Estimated by a model fitted to DFT

4H-SiC, Al on Si's site next to interstitial F by surrogate HSE06 → pair binding energy for a Fermi level at the conduction band's bottom -0.27 eV
ZnS (F-43m), Cu in interstitial configuration in charge state +2, zinc-blende by surrogate r2SCAN → energy barrier for diffusion (excluding formation) 0.46 eV